Surrogate-model predictions

## Ga (010) coating on BaO-terminated BaZrO₃ (001)
ML-estimated r²SCAN+rVV10 results
remark: this method failed a lab check: a work of adhesion's change between two substrates
W_sep: 0.83 J/m2

## I-4 ZnIn2Te4(100) on F-43m AlSb(100)
ML-estimated r²SCAN+rVV10 results
W_sep: 1.05 J/m2

## P6₃mc Ru₇B₃ (0001) on top of Fd-3m Bi₂Ir₂O₇ (111)
ML-estimated r²SCAN+rVV10 results
W_sep: 3.35 J/m2

## Pm-3n W(100) on Cmcm ScSi(010)
ML-estimated r²SCAN+rVV10 results
W_sep: 3.37 J/m2

## P2₁/c NdS₂ (100) on top of P-3m1 SrZn₂P₂ (10-11)
ML-estimated r²SCAN+rVV10 results
W_sep: 0.87 J/m2

## Fm-3m CaS(100) on P4/nmm Bi2OS2(001)
ML-estimated r²SCAN+rVV10 results
W_sep: 0.82 J/m2

## C2/m NbTe₂ (10-1) on top of Cmc2₁ K₂Se₃ (010)
ML-estimated r²SCAN+rVV10 results
remark: this method failed a lab check: work of separation
W_sep: 0.37 J/m2

## Im-3m W (110) on top of Im-3m Fe (111)
ML-estimated r²SCAN+rVV10 results
W_sep: 4.75 J/m2

## P6/mmm LaCu₂ (10-11) on top of Pnma PdSi (111)
ML-estimated r²SCAN+rVV10 results
W_sep: 2.74 J/m2

## P3₁21 IrGe₄ (0001) on top of P4₂/nmc HfO₂ (101)
ML-estimated r²SCAN+rVV10 results
remark: this method failed a lab check: work of separation
W_sep: 1.14 J/m2

## P6₃/mmc Cr₂AlC (0001) on top of Pa-3 PdAs₂ (100)
ML-estimated r²SCAN+rVV10 results
W_sep: 3.45 J/m2

## Cmcm LaRh (111) on top of I4/mmm MoSi₂ (001)
ML-estimated r²SCAN+rVV10 results
W_sep: 3.01 J/m2

## Pm-3n Mo₃Ga (111) on top of Imma Ca₃GeO (110)
ML-estimated r²SCAN+rVV10 results
remark: this method failed a lab check: work of separation
W_sep: 2.12 J/m2

## Ru (0001) coating on YTaO₄ (010)
ML-estimated r²SCAN+rVV10 results
remark: this method failed a lab check: a work of adhesion's change between two substrates
W_sep: 1 J/m2

## P2₁3 CoSi (100) on top of R-3m SnSb₂Te₄ (0001)
ML-estimated r²SCAN+rVV10 results
remark: this method failed a lab check: work of separation
W_sep: 0.89 J/m2

## Fm-3m PbSe (111) on top of Cmcm AgCuS (001)
ML-estimated r²SCAN+rVV10 results
W_sep: 0.45 J/m2